# Values estimated by a neural network for materials that may not exist (not simulated directly)

non-crystalline Zn₉Te₃₀S₆₁ (at.%); ML-r2SCAN with HSE06's shift (remark: a learned potential made the glass; this method failed a lab check); estimated band gap energy by the Tauc method: 0.96 eV
non-crystalline (La₂O₃)₀.₄₅₇(TiO₂)₀.₄₂₅(Ta₂O₅)₀.₁₁₈; ML-r2SCAN with HSE06's shift (remark: a learned potential made the glass; this method failed a lab check); estimated band gap energy by the Tauc method: 4.70 eV
amorphous Cu87Ga7Si6 oxynitride with 26% N; ML-r2SCAN with HSE06's shift (remark: a learned potential made the glass; this method failed a lab check); estimated band gap energy by the Tauc method: 2.75 eV
non-crystalline Al₀.₅₉Y₀.₄₁O₀.₀₆N₀.₉₆; ML-r2SCAN with HSE06's shift (remark: a learned potential made the glass; this method failed a lab check); estimated band gap energy by the Tauc method: 3.34 eV
non-crystalline Hf₀.₅₆Si₀.₃Al₀.₁₄O₀.₉₄N₀.₆₆; ML-r2SCAN with HSE06's shift (remark: a learned potential made the glass; this method failed a lab check); estimated band gap energy by the Tauc method: 3.88 eV
non-crystalline Al₀.₄₃Sr₀.₂₅Lu₀.₁₇Hf₀.₁₅O₀.₂₈N₀.₇₈; ML-r2SCAN with HSE06's shift (remark: a learned potential made the glass; this method failed a lab check); estimated band gap energy by the Tauc method: 3.24 eV
amorphous Sb49Ge30S21; ML-r2SCAN with HSE06's shift (remark: a learned potential made the glass; this method failed a lab check); estimated band gap energy by the Tauc method: 0.27 eV
non-crystalline Si₀.₇₂Ba₀.₂₈O₁.₁₇N₀.₃₇; ML-r2SCAN with HSE06's shift (remark: a learned potential made the glass; this method failed a lab check); estimated band gap energy by the Tauc method: 5.14 eV